Q: What does ML-r2SCAN+rVV10 with HSE06 band edges give for Pnma MoO3(100) on R-3m Al4C3(0001)?
A: The valence offset (film less substrate) is -2.41 eV.

Task: estimate the ML-r2SCAN+rVV10 with HSE06 band edges result for InGaSb2(112) [zincblende (110)]/trigonal SiO2(10-10).
Answer: valence offset (film less substrate) 4.14 eV

Q: What does ML-r2SCAN+rVV10 with HSE06 band edges give for R-3m BaSiF6(11-20) on I4/mmm Nd2O2Po(103), fit 2 (remark: 4f levels left out)?
A: The valence offset (film less substrate) is -6.57 eV.

Q: What does ML-r2SCAN+rVV10 with HSE06 band edges give for R3m RbIO3(11-20) on P63mc ZnO(10-10)?
A: The valence offset (film less substrate) is -0.58 eV.

Task: estimate the ML-r2SCAN+rVV10 with HSE06 band edges result for LuNbO4(010)/AgAlTe2(101).
Answer: valence offset (film less substrate) -3.65 eV

Task: estimate the ML-r2SCAN+rVV10 with HSE06 band edges result for GeSe(001)/Cs2O(10-14), coincidence cell 3.
Answer: valence offset (film less substrate) -0.07 eV

Task: estimate the ML-r2SCAN+rVV10 with HSE06 band edges result for P4/nmm CaHBr(001) on F-43m GaAs(110).
Answer: valence offset (film less substrate) -2.18 eV

Task: estimate the ML-r2SCAN+rVV10 with HSE06 band edges result for SrSe(100)/MoSe2(0001).
Answer: valence offset (film less substrate) 0.24 eV

Task: estimate the ML-r2SCAN+rVV10 with HSE06 band edges result for P-4m2 InGaSb2(001) [zincblende (100)] on R-3m KLaO2(10-14), fit 3.
Answer: valence offset (film less substrate) 2.84 eV

Q: What does ML-r2SCAN+rVV10 with HSE06 band edges give for MoSe2(0001)/BaGeO3(001)?
A: The valence offset (film less substrate) is 1.60 eV.

Q: What does ML-r2SCAN+rVV10 with HSE06 band edges give for AgAlTe2(101)/tetragonal HfO2(001)?
A: The valence offset (film less substrate) is 3.97 eV.

Task: estimate the ML-r2SCAN+rVV10 with HSE06 band edges result for AgInTe2(110)/Na2S(110), coincidence cell 3.
Answer: valence offset (film less substrate) 1.68 eV

Task: estimate the ML-r2SCAN+rVV10 with HSE06 band edges result for Fm-3m NaI(100) on C2/m AlNbO4(110), fit 2.
Answer: valence offset (film less substrate) 1.98 eV

Task: estimate the ML-r2SCAN+rVV10 with HSE06 band edges result for P-4m2 Si3Ge(110) [diamond structure (100)] on I4/mmm SnF4(001).
Answer: valence offset (film less substrate) 5.02 eV

Task: estimate the ML-r2SCAN+rVV10 with HSE06 band edges result for SrMg2As2(0001)/La2O2S(0001).
Answer: valence offset (film less substrate) 2.15 eV

Task: estimate the ML-r2SCAN+rVV10 with HSE06 band edges result for LiBr(100)/Nb2O5(001), coincidence cell 3.
Answer: valence offset (film less substrate) 1.79 eV